Crystal	Symmetry	Case	Method	Remark	Result
glassy B-Al-Si-O-N (cation ratio B:Al:Si = 53:41:6, N/(N+O) = 0.37)	-	-	ML-r2SCAN+rVV10	a learned potential made the glass	ρ 2.53 g/cm³
LiSiSe2	P-3m1	Li and Si on each other's sites, charge: 0	ML-DFT-r2SCAN	-	energy cost of swapping two nearby atoms 1.90 eV
Ni7InP2	P-6m2	(11-21) surface	ML-DFT-r2SCAN	-	surface energy σ 1.62 J/m^2
YCu₂ contact to CdTe(001)	-	-	ML-r2SCAN with HSE06 band edges	this method failed a lab check	Schottky barrier height for electrons 0.11 eV
K₂NpW₃O₁₂(011̄2) surface	R3̄m	-	ML-DFT-r2SCAN	-	surface energy σ 0.71 J/m^2
CsF	P3̄1m	-	ML-r2SCAN+rVV10	-	estimated band gap 6.26 eV
AlAs₀.₈₇₅Sb₀.₁₂₅/Al₀.₉₃₇₅Ga₀.₀₆₂₅As₀.₉₃₇₅P₀.₀₆₂₅, strained to In₀.₀₆₂₅Al₀.₉₃₇₅P (110)	-	-	ML-HSE06 + SOC	this method failed a lab check	valence band step from Al₀.₉₃₇₅Ga₀.₀₆₂₅As₀.₉₃₇₅P₀.₀₆₂₅ to AlAs₀.₈₇₅Sb₀.₁₂₅ 0.34 eV
Ta₁₅C₁₃	Immm	-	ML-DFT-r2SCAN	-	room-temperature resistivity 37.3 μΩ·cm
P-3m1 CaCd2Sb2(0001) on I-42d AgAlTe2(101)	-	-	ML-r2SCAN+rVV10 with HSE06 band edges	-	valence band step from AgAlTe₂ to CaCd₂Sb₂ 1.02 eV
Sc₄CoCu₃	P4/mmm	-	ML-DFT-r2SCAN	-	free-carrier plasma frequency 4.56 eV
Sr₂SiO₄	Pnma	-	ML-r2SCAN+rVV10	-	conduction-band effective mass 0.48 m0
Cs3ReF7	P4/mbm	-	ML-r2SCAN+U	-	hole eff. mass 33 m0